Approximate values: calculated results with some random noise added.

Approximate DFT-r2SCAN predicts the metastable transition level above valence band (0/-1) for the F_i-F_i associate in baddeleyite (zirconia) (remark: the host may rearrange around F_i–F_i(0)) to be 1.8 eV.
Approximate DFT-HSE06 puts the migration barrier (in all three dimensions) for Ti diffusing interstitially in magnesium oxide (+4 charge state) (remark: In r2SCAN another form that isn't compact lies up to 0.3 eV below the one that the barrier counts from) at about 2.7 eV.
Result for Li on Ga's site next to Zn on Ga's site in beta-Ga2O3 (C2/m), approximate PBE0 level, binding energy (positive if they attract) (Li_Ga(-1) + Zn_Ga(-1) → Li_Ga–Zn_Ga(-2)): -0.1 eV.
In this work, the binding energy (positive if they attract) (Ca_Zr(-2) + N_O(+3) → Ca_Zr–N_O(+1)) for the N_O-Ca_Zr associate in monoclinic zirconia (P21/c, No. 14) (remark: the host may rearrange around N_O(+3)) at the approximate DFT-r2SCAN level is 2.3 eV.
Using approximate DFT-r2SCAN, we find that the migration barrier (within the (0 0 1) plane) for migration of the Se_S–Va_S pair in hexagonal tungsten disulfide (P63/mmc, No. 194, bulk 2H, neutral) (remark: At the highest saddle the closed shell isn't the lowest electronic state; If the spin changes on the way, to 2 unpaired electrons, the barrier in r2SCAN could be as low as 3.18 eV; If the spin changes on the way, to 2 unpaired electrons, the barrier in HSE06 could be as low as 3.23 eV) is 3.3 eV.
In approximate DFT-HSE06, the migration barrier (in all three dimensions) associated with W diffusing interstitially in tetragonal titanium dioxide (I41/amd, No. 141, anatase, +6 charge state) (remark: In r2SCAN a form with the displaced host atom further from the guest, or the host further rearranged, lies up to 0.5 eV below the lowest compact form) is about 2.28 eV.
With the approximate DFT-r2SCAN functional, the solute-vacancy binding energy (positive if they attract) for migration of the Cu_Rh–Va_Rh pair in rhodium works out to about 0.0 eV.
With approximate DFT-HSE06, the binding energy (positive if they attract) (Be_Si(-2) + Cl_C(+3) → Be_Si–Cl_C(+1)) for the Cl_C-Be_Si associate in 4H-silicon carbide (P63mc, No. 186) is 4.33 eV.
In the approximate r2SCAN+rVV10 with HSE06 band edges description of the LaYO3(100) (Pnma)/AlInAs2(112) (P-4m2) [zincblende (110)] heterointerface, the valence offset (film less substrate) is about -2.46 eV.
Modelling a LaScO3/Sr0.5Pb0.5ZrO3 heterostructure, pseudomorphic on LaScO3(001) (remark: this method failed a lab check: barrier for electrons) with approximate dielectric-dependent hybrid with spin–orbit coupling, one finds that the electron barrier from the first layer into the second is -1.05 eV.
Approximate DFT-r2SCAN puts the lowest energy found relative to the nearest pair (charge +1, 5.45 Å apart) for the Sn_Si-Sb_Si associate in silicon at -0.07 eV.
As for AlAs0.375P0.125Sb0.5/GaAs0.4375Sb0.5625 on InP(110), the electron barrier from the first layer into the second with approximate HSE06 with spin–orbit coupling comes out at about -0.07 eV.
This section concerns substitutional N on the As site at the AlAs/GaAs(001) interface (2D concentration of 1.56×10¹⁴ atoms per cm²), whose partition energy (inside AlAs less inside GaAs) in approximate DFT-HSE06 is -1.2 eV.
At the approximate r2SCAN+rVV10 with HSE06 band edges level, the valence offset (film less substrate) for the K2SnCl6(110) (Fm-3m)/LiZnP(110) (F-43m) heterointerface is -3.48 eV.
Applied to the W_Hf-Ga_Hf associate in monoclinic HZO (Pc, No. 7, atomically ordered alloy) (remark: a level of Ga_Hf–W_Hf may be missing), approximate DFT-r2SCAN gives the metastable transition level above valence band (-2/-3) as about 4.64 eV.
For reference, the approximate DFT-r2SCAN lowest energy found relative to the nearest pair (charge +2, 4.52 Å apart) for the P_Si-P_Si associate in silicon is about -0.72 eV.
Using approximate r2SCAN+rVV10, we find that the unrelaxed work of separation for monolayer GaS on TaN(100) (remark: the sheet didn't stay whole) is about 2.35 J/m².
